Estimates, from a fitted model

Columns: ML-estimated formation enthalpy per atom [eV/atom]; ML-estimated polycrystalline shear modulus [gigapascals]; ML-estimated volume per atom [Å³]; ML-estimated indentation hardness [GPa]
H15.5S2.97Fe2Se0.03O19.75 is -1.3 17 9.43 2.00
V2Ag3Ge3H10 is 0.05 21 10.93 2.44
KBrO2F2 is -1.1 9 17.35 0.83
H4V (space group C2/c, #15) is -0.02 37 6.41 3.49
VNO is -1.5 62 11.26 9.4
TlCl2.1Br0.9 (space group C2/m, #12) is -0.76 5.9 30.4 0.452
Ca7Ti9I2O30 is -3.1 61 12.42 6.6
intermetallic MnCu is -0.02 49 13.33 2.62